- Ga2V3O8 (C2/m), neutral oxygen vacancy, O-rich conditions: ML-DFT-PBEsol energy of formation 4.28 eV
- Ba3BP3 (P4/mmm), neutral phosphorus vacancy, P-rich conditions: ML-DFT (r2SCAN) energy of formation 2.34 eV
- Cs5InTe3 (P1), neutral indium vacancy, In-rich conditions: ML-r²SCAN+rVV10 energy of formation 0.76 eV
- Hf24Si7CO64 (P-42m), neutral oxygen vacancy, O-rich conditions: ML-DFT (r2SCAN) energy of formation 3.95 eV
- C6H11N3 (C2/c), neutral C vacancy, C-rich: ML-DFT (r2SCAN) energy of formation 0.29 eV
- LaNbBa5 (C2/m), neutral barium vacancy, Ba-rich conditions: ML-DFT (r2SCAN) energy of formation 1.06 eV
- ZrRuIn5 (Cmcm), neutral Zr vacancy, Zr-rich: ML-DFT (r2SCAN) energy of formation 1.67 eV
- Ag2SiTe3 (P21/c), neutral silver vacancy, Ag-rich conditions: ML-DFT (r2SCAN) energy of formation 0.26 eV
- ScIrAl (Imma), neutral iridium vacancy, Ir-rich conditions: ML-DFT (r2SCAN) energy of formation 3.21 eV
- YNi2Ti (Pnma), neutral titanium vacancy, Ti-rich conditions: ML-DFT (r2SCAN) energy of formation 2.57 eV
- VAl12 (Im-3), neutral aluminum vacancy, Al-rich conditions: ML-DFT (r2SCAN) energy of formation 1.32 eV
- CaZrCuPbF11 (C2/m), neutral fluorine vacancy, F-rich conditions: ML-DFT (r2SCAN) energy of formation 3.41 eV
- Ti6TaRe2 (I4/mmm), neutral tantalum vacancy, Ta-rich conditions: ML-DFT (r2SCAN) energy of formation 2.51 eV
- Ba2ScHO3 (I4mm), neutral O vacancy, O-rich: ML-DFT (r2SCAN) energy of formation 6.30 eV
- Fr2Se2O7 (C2/c), neutral Se vacancy, Se-rich: ML-DFT (r2SCAN) energy of formation 4.88 eV
- ScAu2In2 (Pmmn), neutral indium vacancy, In-rich conditions: ML-DFT (r2SCAN) energy of formation 1.40 eV
- Cu3BiSe4 (C2/m), neutral selenium vacancy, Se-rich conditions: ML-r²SCAN+rVV10 energy of formation 1.18 eV
- Fe3Ga (P63/mmc), neutral iron vacancy, Fe-rich conditions: ML-DFT (r2SCAN) energy of formation 1.35 eV
- Ti2V2Pd3 (C2/m), neutral Ti vacancy, Ti-rich: ML-DFT (r2SCAN) energy of formation 2.45 eV
- V3Ge (P42/n), neutral vanadium vacancy, V-rich conditions: ML-DFT (r2SCAN) energy of formation 2.28 eV
- Cd3TiO6 (R-3), neutral O vacancy, O-rich: ML-DFT (r2SCAN) energy of formation -0.08 eV
- PrCr2B6 (Immm), neutral praseodymium vacancy, Pr-rich conditions: ML-DFT (r2SCAN) energy of formation 3.84 eV
- FrK2Ag3Bi2 (R-3m), neutral potassium vacancy, K-rich conditions: ML-r²SCAN+rVV10 energy of formation 2.06 eV
- Ca2Fe2TaN5 (C2), neutral N vacancy, N-rich: ML-DFT (r2SCAN) energy of formation 1.53 eV